Estimates for ideal, clean interfaces

We ran estimated r²SCAN+rVV10 on cubic LiBr(100) covered by cubic YMg(111) (remark: this method failed a lab check: work of separation) and found that its work of separation is 0.47 J/m².
We ran estimated r²SCAN+rVV10 on Pnma ThSe2(100) on I-43m Ca4Al6O13(100) and found that its work of separation is 0.87 J/m².
When P4/nmm BaHfN2(001) on R-3 NaBiO3(0001) is calculated with estimated r²SCAN+rVV10, the work of separation is 1.3 J/m².
When MoSi2-type OsAl2(110) covered by hexagonal Re(10-10) is calculated with estimated r²SCAN+rVV10 (remark: this method failed a lab check: work of separation), the work of separation is 4.85 J/m².
We ran estimated r²SCAN+rVV10 on cubic FeSi(100) covered by hexagonal Be(10-10) (remark: this method failed a lab check: work of separation) and found that its work of separation is 3.58 J/m².
When kagome CoSn(20-21) covered by cubic ScPt(110) is calculated with estimated r²SCAN+rVV10, the work of separation is 2.39 J/m².
When Pm-3m NdZn(100) on Im-3m Cs(110) is calculated with estimated r²SCAN+rVV10, the work of separation is 0.63 J/m².
We ran estimated r²SCAN+rVV10 on P21/m ZrTe3(10-1) on Pbam Ru5Si3(110) and found that its work of separation is 2.6 J/m².
When I41/amd Sn(110) on R3m GeTe(11-20) is calculated with estimated r²SCAN+rVV10 (remark: this method failed a lab check: work of separation), the work of separation is 0.7 J/m².
We ran estimated r²SCAN+rVV10 on rhenium diboride-structured ReB2(11−20) covered by Li(110) (remark: this method has passed no lab check, and failed one on pairs that react) and found that its work of separation is 2.98 J/m².
We ran estimated r²SCAN+rVV10 on cubic Cu3Au(100) covered by cubic ScS(100) and found that its work of separation is 1.62 J/m².
We ran estimated r²SCAN+rVV10 on Fm-3m Co2MnSi(110) on Im-3m Li(110) and found that its work of separation is 2.1 J/m².
We ran estimated r²SCAN+rVV10 on cubic PbS(111) covered by hexagonal Re(0001) (remark: this method failed a lab check: work of separation) and found that its work of separation is 0.93 J/m².
We ran estimated r²SCAN+rVV10 on R-3m PtTe(0001) on Fm-3m Th(111) and found that its work of separation is 1.93 J/m².
We ran estimated r²SCAN+rVV10 on cubic CsBr(110) covered by cubic PbS(100) and found that its work of separation is 0.34 J/m².
When cubic Ir3Ge7(110) covered by fluorite-type PtIn2(110) is calculated with estimated r²SCAN+rVV10, the work of separation is 2.25 J/m².
We ran estimated r²SCAN+rVV10 on rock-salt NiO(100) covered by cubic HoTl(100) (remark: this method failed a lab check: work of separation) and found that its work of separation is 1.94 J/m².
When Fd-3m HfMo2(100) on Pnma LaFeO3(100) is calculated with estimated r²SCAN+rVV10 (remark: this method failed a lab check: work of separation), the work of separation is 2.63 J/m².
When hexagonal BN(0001) covered by hexagonal Ru(10-11) is calculated with estimated r²SCAN+rVV10 (remark: this method failed a lab check: work of separation), the work of separation is 0.55 J/m².
We ran estimated r²SCAN+rVV10 on rhombohedral CuAlO2(01-12) covered by tetragonal BaNb7O9(001) (remark: this method failed a lab check: work of separation) and found that its work of separation is 1.24 J/m².
When anti-ThCr2Si2-type Gd2BiO2(001) covered by cubic HoTl(111) is calculated with estimated r²SCAN+rVV10, the work of separation is 2.29 J/m².
When I-4 Ni3P(100) on Im-3m Na(110) is calculated with estimated r²SCAN+rVV10, the work of separation is 1.55 J/m².
When cubic TmAu(100) covered by orthorhombic Ru2Si(010) is calculated with estimated r²SCAN+rVV10, the work of separation is 3.73 J/m².
We ran estimated r²SCAN+rVV10 on R-3m RbNdS2(0001) on R-3m GeSb2Te4(0001) and found that its work of separation is 0.3 J/m².
We ran estimated r²SCAN+rVV10 on hexagonal Na3Sb(10-10) covered by monoclinic ZnV2O6(001) and found that its work of separation is 0.88 J/m².
We ran estimated r²SCAN+rVV10 on tetragonal AlInP2(100) [zincblende (110)] covered by fcc Au(111) (remark: this method failed a lab check: work of separation) and found that its work of separation is 1.44 J/m².
We ran estimated r²SCAN+rVV10 on B2 ErMg(100) covered by hexagonal La(0001) and found that its work of separation is 1.94 J/m².
We ran estimated r²SCAN+rVV10 on hexagonal MoSe2(0001) covered by cubic FeSi(100) and found that its work of separation is 0.79 J/m².
We ran estimated r²SCAN+rVV10 on FeSi-structured RhSi(110) covered by Li(110) (remark: this method has passed no lab check, and failed one on pairs that react) and found that its work of separation is 2.43 J/m².
We ran estimated r²SCAN+rVV10 on tetragonal BaS3(100) covered by hexagonal TiB2(0001) (remark: this method failed a lab check: work of separation) and found that its work of separation is 4.49 J/m².
When rhombohedral Sb2Te3(0001) covered by hexagonal InN(0001)B is calculated with estimated r²SCAN+rVV10, the work of separation is 0.67 J/m².
We ran estimated r²SCAN+rVV10 on fcc Au(110) covered by α2-Ti3Al(20-21) and found that its work of separation is 3.82 J/m².